Ta(110)/LiF(110) interface | ML-r²SCAN+rVV10 with HSE06 band edges | E<sub>c</sub> − E<sub>F</sub> at the interface: 4.87 eV
Rh(111)/ScPO<sub>4</sub>(100) interface | ML-r²SCAN+rVV10 with HSE06 band edges | E<sub>c</sub> − E<sub>F</sub> at the interface: 2.49 eV
V(110)/BaO-terminated BaZrO<sub>3</sub>(001) interface | ML-r²SCAN+rVV10 with HSE06 band edges | E<sub>c</sub> − E<sub>F</sub> at the interface: 0.52 eV
Os(0001)/KTaO<sub>3</sub>(110) interface | ML-r²SCAN+rVV10 with HSE06 band edges | E<sub>c</sub> − E<sub>F</sub> at the interface: 0.00 eV
Pt<sub>3</sub>Sn(111)/corundum-type Al<sub>2</sub>O<sub>3</sub>(0001) interface | ML-r²SCAN+rVV10 with HSE06 band edges | E<sub>c</sub> − E<sub>F</sub> at the interface: 5.59 eV
Rh(001) on Ti-ended CaTiO3(010) (orthorhombic perovskite structure) | ML-r²SCAN+rVV10 with HSE06 band edges | E<sub>c</sub> − E<sub>F</sub> at the interface: 0.88 eV
Be(0001)/rutile-type TiO<sub>2</sub>(100) interface | ML-r²SCAN+rVV10 with HSE06 band edges | E<sub>c</sub> − E<sub>F</sub> at the interface: 0.41 eV
Al<sub>3</sub>Sc(111)/LaScO<sub>3</sub>(010) interface | ML-r²SCAN+rVV10 with HSE06 band edges | E<sub>c</sub> − E<sub>F</sub> at the interface: 2.31 eV
Ni(111)/β-gallia-type Ga<sub>2</sub>O<sub>3</sub>(100) interface | ML-r²SCAN+rVV10 with HSE06 band edges | E<sub>c</sub> − E<sub>F</sub> at the interface: 0.59 eV
Co(0001)/4H-type SiC(11−20) interface | ML-r²SCAN+rVV10 with HSE06 band edges | E<sub>c</sub> − E<sub>F</sub> at the interface: 1.49 eV
Au(001) on Bi2O3(−101) (bismite structure) | ML-r²SCAN+rVV10 with HSE06 band edges | E<sub>c</sub> − E<sub>F</sub> at the interface: 1.91 eV
Ce(111) on HfO2(101) (tetragonal zirconia structure) | ML-r²SCAN+rVV10 with HSE06 band edges | E<sub>c</sub> − E<sub>F</sub> at the interface: 1.57 eV
CuAu(101)/Sn-terminated SrSnO<sub>3</sub>(010) interface | ML-r²SCAN+rVV10 with HSE06 band edges | E<sub>c</sub> − E<sub>F</sub> at the interface: 1.20 eV
In(101)/LiCl(001) interface | ML-r²SCAN+rVV10 with HSE06 band edges | E<sub>c</sub> − E<sub>F</sub> at the interface: 3.65 eV
Ni(111) on LaGaO3(120) (orthorhombic perovskite structure) | ML-r²SCAN+rVV10 with HSE06 band edges | E<sub>c</sub> − E<sub>F</sub> at the interface: 2.49 eV
Co(0001)/tetragonal zirconia-type HfO<sub>2</sub>(001) interface | ML-r²SCAN+rVV10 with HSE06 band edges | E<sub>c</sub> − E<sub>F</sub> at the interface: 1.94 eV
Rh(001) on Li-ended LiAlO2(101) (γ-LiAlO2 structure) | ML-r²SCAN+rVV10 with HSE06 band edges | E<sub>c</sub> − E<sub>F</sub> at the interface: 2.84 eV
Co(0001)/MgTiO<sub>3</sub>(10−14) interface | ML-r²SCAN+rVV10 with HSE06 band edges | E<sub>c</sub> − E<sub>F</sub> at the interface: 1.20 eV
Tl(0001)/ZrO2-terminated BaZrO<sub>3</sub>(001) interface | ML-r²SCAN+rVV10 with HSE06 band edges | E<sub>c</sub> − E<sub>F</sub> at the interface: 1.48 eV
Cr(110)/LaOCl(001) interface | ML-r²SCAN+rVV10 with HSE06 band edges | E<sub>c</sub> − E<sub>F</sub> at the interface: 1.39 eV
Sb(0001)/KCl(110) interface | ML-r²SCAN+rVV10 with HSE06 band edges | E<sub>c</sub> − E<sub>F</sub> at the interface: 3.51 eV
RuAl(110)/LiYF<sub>4</sub>(112) interface | ML-r²SCAN+rVV10 with HSE06 band edges | E<sub>c</sub> − E<sub>F</sub> at the interface: 4.00 eV
K(110) on LaInO3(100) (orthorhombic perovskite structure) | ML-r²SCAN+rVV10 with HSE06 band edges | E<sub>c</sub> − E<sub>F</sub> at the interface: 0.75 eV
La(001)/PbF<sub>2</sub>(111) interface | ML-r²SCAN+rVV10 with HSE06 band edges | E<sub>c</sub> − E<sub>F</sub> at the interface: 1.52 eV